Estimated by a model fitted to DFT

Within ML-predicted r²SCAN+rVV10, Cmcm CaAg(010) on R-3c IrF3(10-11) (remark: this method failed a lab check: work of separation) is found to have a work of separation W$_{sep}$ of 3.86 J/m2.
Within ML-predicted r²SCAN+rVV10, a hexagonal AuSn(10-11)/cubic CaO(100) junction (remark: this method failed a lab check: work of separation) is found to have a work of separation W$_{sep}$ of 0.8 J/m2.
Within ML-predicted r²SCAN+rVV10, La(001) in contact with CaO(110) (rock salt type) (remark: this method failed a lab check: a work of adhesion's change between two substrates) is found to have a work of separation W$_{sep}$ of 1.56 J/m2.
a cubic Au(111)/cubic Ba$_3$SnO(110) junction was studied in ML-predicted r²SCAN+rVV10, where its work of separation W$_{sep}$ equals 1.28 J/m2.
Rh(001) in contact with TaN-terminated Ta$_2$N(11−21) (ε-Fe2N type) was studied in ML-predicted r²SCAN+rVV10 (remark: this method has passed no lab check, and failed one on pairs that react), where its work of separation W$_{sep}$ equals 5.67 J/m2.
Within ML-predicted r²SCAN+rVV10, an orthorhombic PdSi(101)/cubic YP(100) junction is found to have a work of separation W$_{sep}$ of 1.41 J/m2.
Within ML-predicted r²SCAN+rVV10, P63/mmc NiAs(10-11) on P-3m1 Hf2N2S(01-11) (remark: this method failed a lab check: work of separation) is found to have a work of separation W$_{sep}$ of 1.32 J/m2.
Within ML-predicted r²SCAN+rVV10, a cubic Au(110)/orthorhombic YScO$_3$(100) junction (remark: this method failed a lab check: work of separation) is found to have a work of separation W$_{sep}$ of 1 J/m2.
Ca(001) in contact with Mo$_2$N(100) (anti-anatase type) was studied in ML-predicted r²SCAN+rVV10 (remark: this method has passed no lab check, and failed one on pairs that react), where its work of separation W$_{sep}$ equals 1.86 J/m2.
Within ML-predicted r²SCAN+rVV10, a cubic ScNi$_2$(100)/orthorhombic Y$_4$C$_5$(010) junction is found to have a work of separation W$_{sep}$ of 3.3 J/m2.
a hexagonal Mg(0001)/rhombohedral RbLuO$_2$(10-14) junction was studied in ML-predicted r²SCAN+rVV10 (remark: this method failed a lab check: work of separation), where its work of separation W$_{sep}$ equals 0.42 J/m2.
Mo(110) in contact with BeAl$_2$O$_4$(100) (olivine type) was studied in ML-predicted r²SCAN+rVV10 (remark: this method failed a lab check: a work of adhesion's change between two substrates), where its work of separation W$_{sep}$ equals 1.91 J/m2.
a cubic YRh$_2$(110)/monoclinic InTaO$_4$(010) junction was studied in ML-predicted r²SCAN+rVV10 (remark: this method failed a lab check: work of separation), where its work of separation W$_{sep}$ equals 2.24 J/m2.
an orthorhombic Nb$_2$C(100)/tetragonal Sr$_4$As$_2$O(001) junction was studied in ML-predicted r²SCAN+rVV10 (remark: this method failed a lab check: work of separation), where its work of separation W$_{sep}$ equals 2.2 J/m2.
Within ML-predicted r²SCAN+rVV10, R-3c LaAlO3(11-20) on F-43m ScNiBi(110) is found to have a work of separation W$_{sep}$ of 1.12 J/m2.
Within ML-predicted r²SCAN+rVV10, Pm-3m PrMg(111) on P-31m SrSb2O6(11-20) (remark: this method failed a lab check: work of separation) is found to have a work of separation W$_{sep}$ of 3.87 J/m2.
Within ML-predicted r²SCAN+rVV10, an orthorhombic Mo$_2$C(010)/cubic ZrN(100) junction is found to have a work of separation W$_{sep}$ of 3.04 J/m2.
a tetragonal Y$_2$BiO$_2$(101)/monoclinic Ni$_3$Sn$_4$(20-1) junction was studied in ML-predicted r²SCAN+rVV10, where its work of separation W$_{sep}$ equals 1.62 J/m2.
Within ML-predicted r²SCAN+rVV10, Pnnm CuSe2(001) on P63/mmc Hf(10-10) is found to have a work of separation W$_{sep}$ of 3.91 J/m2.
a tetragonal Hf$_3$Te$_2$(001)/cubic InSb(110) junction was studied in ML-predicted r²SCAN+rVV10 (remark: this method failed a lab check: work of separation), where its work of separation W$_{sep}$ equals 0.25 J/m2.
Within ML-predicted r²SCAN+rVV10, Pm-3m ScAl3(110) on I-42d CuInSe2(110) (remark: this method failed a lab check: work of separation) is found to have a work of separation W$_{sep}$ of 1.64 J/m2.
Fddd TiSi2(001) on P6/mmm YSi2(10-10) was studied in ML-predicted r²SCAN+rVV10, where its work of separation W$_{sep}$ equals 2.24 J/m2.
Within ML-predicted r²SCAN+rVV10, an orthorhombic TiB(101)/cubic Fe(110) junction is found to have a work of separation W$_{sep}$ of 4.49 J/m2.
Within ML-predicted r²SCAN+rVV10, a cubic Cs$_2$GeF$_6$(110)/cubic BN(110) junction is found to have a work of separation W$_{sep}$ of 0.38 J/m2.
P6/mmm LaCu2(0001) on Pm-3m TiTc(100) was studied in ML-predicted r²SCAN+rVV10, where its work of separation W$_{sep}$ equals 3.63 J/m2.
a tetragonal BaHCl(001)/cubic MgTe$_2$(100) junction was studied in ML-predicted r²SCAN+rVV10, where its work of separation W$_{sep}$ equals 0.23 J/m2.
Within ML-predicted r²SCAN+rVV10, a cubic Rh$_2$P(110)/orthorhombic BaPd(010) junction is found to have a work of separation W$_{sep}$ of 1.49 J/m2.
Within ML-predicted r²SCAN+rVV10, Cd(0001) in contact with Sr-terminated SrZrO$_3$(010) (orthorhombic perovskite type) (remark: this method failed a lab check: a work of adhesion's change between two substrates) is found to have a work of separation W$_{sep}$ of 0.71 J/m2.
a rhombohedral Pd$_{20}$Te$_7$(01-12)/tetragonal CuInSe$_2$(110) junction was studied in ML-predicted r²SCAN+rVV10 (remark: this method failed a lab check: work of separation), where its work of separation W$_{sep}$ equals 1.02 J/m2.
a trigonal HfS$_2$(0001)/cubic Na$_2$S(110) junction was studied in ML-predicted r²SCAN+rVV10, where its work of separation W$_{sep}$ equals 0.32 J/m2.
Fd-3m SrPd2(100) on Fd-3m LaRu2(100) was studied in ML-predicted r²SCAN+rVV10, where its work of separation W$_{sep}$ equals 3.15 J/m2.
Within ML-predicted r²SCAN+rVV10, a tetragonal MoSi$_2$(110)/tetragonal CoPt(101) junction is found to have a work of separation W$_{sep}$ of 4.2 J/m2.